YIn3/4H-SiC(0001) Schottky junction | ML-r2SCAN with HSE06 band edges (remark: this method failed a lab check) | electron barrier height: 1.24 eV
Ga6Ni10Te6Se [R-3m] | ML-r²SCAN | elastic shear modulus: 25.7 GPa
TiWRu6 [P4/mmm] | ML-r²SCAN | elastic shear modulus: 152 GPa
monoclinic HgCdO2(11-1)/hexagonal MoTe2(0001) stack | ML-r2SCAN+rVV10 with HSE06 band edges | valence band step from MoTe2 to HgCdO2: -0.77 eV
β-Al0.5In0.25Ga1.25O3/β-Al1.25In0.5Ga0.25O3 on β-Al0.5In0.25Ga1.25O3(001) | an ML model of a dielectric-dependent hybrid + spin-orbit coupling (remark: this method failed a lab check) | valence band step from β-Al1.25In0.5Ga0.25O3 to β-Al0.5In0.25Ga1.25O3: 0.21 eV
UO2(OAt)2 [Cmce], temperature: 300 K | ML-r2SCAN+rVV10 | phonon thermal conductivity of the isotopically pure crystal: 2.92 W/m-K
NbNi6O [Pm-3m] | ML-r²SCAN | bulk elastic modulus: 222 GPa
Li2Cu2TeO6 [C2/m] | ML-r²SCAN | elastic shear modulus: 45.9 GPa
FeRuB(210) surface [Fmmm] | ML-r²SCAN | work function: 4.77 eV
BaCdOS(011) surface [P1] | ML-r²SCAN | surface energy per unit area: 0.55 J m⁻²
WAl4Si2 [Cmcm] | ML-r²SCAN | ħω_p: 3.17 eV
PtAu2MoO6 [Cmc21] | ML-HSE06, on the structure from r2SCAN+U | optical permittivity ε_opt: 5.77